A fitted model's guesses for possibly hypothetical materials:

With ML-HSE06 with spin–orbit coupling, we obtain for the junction between GaAs and In$_{0.375}$Al$_{0.1875}$Ga$_{0.4375}$As, (110) orientation, at the in-plane lattice constant of Ge (remark: this method failed a lab check) a band offset VBM(first layer) − VBM(second layer) of -0.08 eV.
With ML-HSE06, we obtain for Ni2PdPt2 (C2/m) a predicted energy band gap of 0.00 eV.
Calculations on the TaPd$_{2}$/ZnO(10-10) metal-semiconductor junction with ML-r2SCAN yield an interfacial energy per unit area (γ$_{int}$) of 0.57 J/m².
Calculations on orthorhombic Ca1 S3 Tl1 Y1 (No. 63) with ML-HSE06 yield an ion-clamped dielectric constant of 5.77.
Calculations on Ga$_{P}$ in hexagonal As1 Ca3 P2 (No. 189) with ML-r2SCAN with HSE06 band edges (remark: further charges may be stable) yield an E(0/-) - E$_{VBM}$ of 0.45 eV.
Calculations on CaVOIr2 (C2/m) with ML-r2SCAN (remark: without LO-TO splitting) yield an ω$_{max}$(Γ) of 560 cm^-1.
Calculations on the (001) surface of Ca2HgCdSe4 (I-42m) with ML-r2SCAN+rVV10 yield an E$_{vac}$ − E$_{VBM}$ of 6.10 eV.
With ML-r2SCAN+rVV10, we obtain for ML SnS$_{2}$ on a PdTe$_{2}$ electrode an unrelaxed work of adhesion of 0.24 J/m².